Surrogate-model predictions

At the ML-predicted r2SCAN+rVV10 level, a film of cubic Fe (110) on β-K2SO4 (100) (remark: this method failed a lab check: work of separation) shows an interface separation energy of 0.3 J/m².